1. CoPdPt2O6 in Cmmm: ML-r2SCAN (remark: without LO-TO splitting) top zone-centre optical mode 736 cm^-1
2. Zn on Cd2SeTe(001): ML-r2SCAN areal energy density of the interface 0.4 J/m2